Crystal & Symmetry & Case & Method & Remark & Result \\
\hline
1L-WS₂ in contact with NbC (100) & - & - & ML-r²SCAN+rVV10 with HSE06 band edges & this method failed a lab check & electron barrier 0.23 eV \\
KAl8In7Se16 & Cm & - & ML-HSE06 & - & estimated band gap 1.42 eV \\
Ag₃Bi₃SnS₈ & #166 & - & ML-r2SCAN & - & hole mass 0.36 m_e \\
(001)-oriented CsKMnI₄ surface & #11 & from the bulk band edges & ML-r²SCAN+U+rVV10 & - & ionization potential 5.35 eV \\
NaNbO3 & Pc & (011) surface & ML-r2SCAN & - & ionization potential 6.23 eV \\
InTiAg2 & P4/mmm & - & ML-r2SCAN & - & plasma frequency 3.84 eV \\
SrZrO₃/KNbO₃ heterostructure grown on Ba₀.₅Pb₀.₅Hf₀.₇₅Sn₀.₂₅O₃(001) & - & - & an ML model of a dielectric-dependent hybrid with spin–orbit coupling & this method failed a lab check & hole barrier from the first layer into the second -0.76 eV \\
Ca₂TeF₂ & #139 & - & ML-r2SCAN & - & static dielectric constant 14.0 \\